crystal, space group, system, method, HSE06 adsorption energy of OH [eV]
Co-Ni-Pd compound CoNiPd4, "Cmmm, #65", (010)-oriented surface, an ML model of the study of adsorption in HSE06 (starting from r2SCAN's structures), 0.66